Estimates, from a fitted model

For each compound: ML-estimated Debye temperature Θ_D [kelvin]; ML-estimated incompressibility [GPa]; ML-estimated formation enthalpy [eV/atom]; ML-estimated Young's modulus [GPa]; ML-estimated heat conductivity [W/(m K)]
MgAlRu0.02Rh1.98 is 446 168 -0.84 230 135
I-43m Eu3Co4Ge4 is 265 79 -0.55 114 6.0
Rh0.8Pt0.2 is 416 266 0.01 333 108
LaFeP0.7As0.3O0.85 is 342 97 -2.00 128 3.21
Li0.88Nb3O0.22N3.78 is 537 257 -1.29 359 23.1
EuAu is 149 47.6 -0.84 52 14.9
Pb0.9Sn0.1Se0.8Te0.2 is 176 48.7 -0.46 65 1.02
Fe2Br is 213 40.1 -0.31 47.2 6.4
DySn2Pd5 is 226 131 -0.82 103 12.0
K0.95Ni1.86Se1.8S0.2 is 208 38.1 -0.64 46.1 2.44
SmAgSn is 264 69 -0.62 102 2.24
CsCo2Se3 is 161 21.8 -0.66 28.7 1.68
LuSiAg4 is 235 100 -0.26 104 21.9
PrIrSi3 is 380 131 -0.84 178 20.9
SrCu13 is 323 113 -0.03 119 106
S2Pt3Ga is 210 141 -0.51 97 7.3